Approximate values: calculated results with some random noise added.

The entry for Si on Zr's site next to interstitial O in monoclinic ZrO2 (P21/c) records the approximate HSE06 metastable (0/-1) defect level below the bottom of the conduction band as about 2.35 eV.
Approximate r²SCAN | Sn migration by the vacancy mechanism in CaF2 (Fm-3m, fluorite-type, on Ca's site, paired with a vacancy of Ca, charge 0) | highest transition-state energy among solute hops | about 1.40 eV
Density functional theory with approximate HSE06 puts the migration barrier for 3D percolation for As diffusing interstitially in diamond-cubic carbon (singly negative) (remark: The program warned of excitonic_instability at the lowest form or on the highest hop, so an electronic state may not be the lowest; At the highest saddle the closed shell isn't the lowest electronic state; If the spin changes on the way, to 2 unpaired electrons, the barrier in r2SCAN could be as low as 7.31 eV; If the spin changes on the way, to 2 unpaired electrons, the barrier in HSE06 could be as low as 7.57 eV) at 8.9 eV.
The value we adopt for the approximate r²SCAN diffusional activation energy of Ru-vacancy-assisted migration of Ru-site Si in hcp ruthenium metal is 4.53 eV.
Note that the approximate r²SCAN minimum energy found with respect to the nearest pair for charge 0 and defect–defect distance 3.79 Å for a defect pair of a Ga-on-Zn antisite defect and N on the O site in IGZO (InGaZnO4) (P2/m, monoclinic, an ordered alloy) is about 0.7 eV.
What does approximate r2SCAN+rVV10 with HSE06 band edges give for the CBM of PbI2 relative to phosphorene of PbI2 on phosphorene? about -0.14 eV.
Using approximate PBE0, we find that the (+1/0) defect level above the top of the valence band for Mg on In's site next to Zn on In's site in bixbyite In2O3 (Ia-3) (remark: the host may rearrange around Mg_In–Zn_In(+1)) is 1.38 eV.
Note on a defect pair of Mg on the Sc site and an O vacancy in cubic scandia (Ia-3, cubic): (+1/0) defect level above the top of the valence band with approximate PBE0 is 4.0 eV.
The interfacial work of separation that approximate r2SCAN+rVV10 assigns to the Re-terminated ReB2(0001)/Pt(111) interface is 5.5 J m-2.
